Estimates, from a fitted model

For each compound: ML-estimated mean atomic volume [Å³]; ML-estimated polycrystalline bulk modulus [GPa]; ML-estimated characteristic Debye temperature [kelvins]
RbRe6S8I3: 25.8, 20.9, 150
Zn0.422Sc0.0207Ga0.3923S: 20.3, 59, 310
ClS7IBr6: 30.1, 9.9, 130
Ti2FeB2 [P4/mbm]: 10.56, 214, 780
CeAsPt3: 18.71, 132, 210
Cs3Ca3V4O16: 17.29, 40.9, 310
Ba12Nb9O20F29: 15.41, 61, 310
Li2CuC4N4 [Fd-3m, no. 227]: 14.28, 28.6, 280
CaSi2PbO6: 13.04, 88, 420
AsH6C3N: 10.89, 8.5, 240
CdInAsS: 26.5, 58, 220
SrIn6Ga18Pt2 [R-3, no. 148]: 20.3, 67, 220
CuH4Sr2(ClO2)2: 13.31, 44.7, 320
Li2CaAl5AgO10: 11.88, 110, 540
Sb2Te1.4Se1.6: 29.3, 42.0, 180
SrSbAsS4 [P2_1/c, no. 14]: 25.3, 27.7, 230
Ga4GeC4: 13.37, 131, 510
CeMn6N9O27: 12.60, 37.5, 290
Sr2VSn2Te4Cl5: 29.6, 28.2, 170
CsIn2.8Pb0.2: 35.4, 21.7, 140
Na3Eu2Co7P7: 16.09, 70, 340
InH6Br3O3 [P21/c]: 15.56, 15.9, 190
C4H2O2NSBr: 14.15, 10.7, 210
NaTlIrO3 [P-6m2, no. 187]: 14.35, 72, 240
NiHg3: 18.50, 77, 130
LiB2Rh: 9.72, 158, 520
ErBa3Se4: 31.7, 48.6, 210
SnCl4 (tin(IV) chloride) [P2_1/c, no. 14]: 31.8, 7.6, 130
Na2Pr4Cl8.1F0.9O2: 22.1, 46.6, 250
RbTi3Cl9: 24.5, 17.4, 200
Cs3NbSnS6: 31.7, 18.0, 160
SbIO4: 15.42, 48.1, 260